Estimates for ideal, clean interfaces

compound, functional, remark, work of separation [J/m²]
Cd(0001) on B-ended MgB2(0001) (aluminium diboride structure), ML-predicted r2SCAN+rVV10, "this method has passed no lab check, and failed one on pairs that react", 2.14
cubic SrTiO3(100) on cubic Rb2S(110), ML-predicted r2SCAN+rVV10, -, 0.92
cubic ScNiSb(110) on cubic PbSe(110), ML-predicted r2SCAN+rVV10, -, 1.95
cubic YZn(110) on cubic ScPd3(110), ML-predicted r2SCAN+rVV10, -, 3.71
hexagonal TaSi2(0001) on cubic AlAs(111)A, ML-predicted r2SCAN+rVV10, this method failed a lab check: work of separation, 1.64
hexagonal TiB2(0001) on cubic Cu(100), ML-predicted r2SCAN+rVV10, -, 4.58
tetragonal TeO2(110) on rhombohedral YOF(0001), ML-predicted r2SCAN+rVV10, -, 0.47
monoclinic Hf2Te(001) on hexagonal AuSn(0001), ML-predicted r2SCAN+rVV10, -, 1.43
tetragonal NbAs(001) on cubic ErMg(110), ML-predicted r2SCAN+rVV10, -, 3.27
tetragonal InGaP2(001) [zincblende (100)] on orthorhombic AlInN2(100) [wurtzite (11-20)], ML-predicted r2SCAN+rVV10, -, 1.96
hexagonal Ta5N6(0001) on cubic Ag(111), ML-predicted r2SCAN+rVV10, -, 2.37
tetragonal InBi(102) on orthorhombic YScO3(110), ML-predicted r2SCAN+rVV10, this method failed a lab check: work of separation, 0.7
tetragonal TaMoN(001) on trigonal TiSe2(0001), ML-predicted r2SCAN+rVV10, -, 1.36
trigonal CaMg2Bi2(0001) on cubic ZnSe(111)A, ML-predicted r2SCAN+rVV10, -, 0.83
orthorhombic RuB2(110) on cubic CoAl(110), ML-predicted r2SCAN+rVV10, -, 4.49
cubic RhSi(110) on trigonal SiO2(01-11), ML-predicted r2SCAN+rVV10, this method failed a lab check: work of separation, 1.55
P42/mnm RuO2(110) on P3m1 CuScS2(11-20), ML-predicted r2SCAN+rVV10, this method failed a lab check: work of separation, 1.86
Im-3m Fe(100) on P63/mmc Os(0001), ML-predicted r2SCAN+rVV10, -, 5.03
tetragonal Ir3Si(001) on hexagonal WC(10-10), ML-predicted r2SCAN+rVV10, -, 4.77
P63/mmc Cr2AlC(10-10) on Cmc21 BaZnF4(010), ML-predicted r2SCAN+rVV10, this method failed a lab check: work of separation, 0.5
hexagonal AlTi4N3(0001) on cubic Ni(110), ML-predicted r2SCAN+rVV10, -, 5.65
W(110) [Pm-3n] on hexagonal LaZn5(11-21), ML-predicted r2SCAN+rVV10, -, 3.37
tetragonal CuGaTe2(110) on rhombohedral KYS2(10-14), ML-predicted r2SCAN+rVV10, -, 0.46
cubic ScNi2(111) on rhombohedral Ge4As2Te7(0001), ML-predicted r2SCAN+rVV10, this method failed a lab check: work of separation, 2.36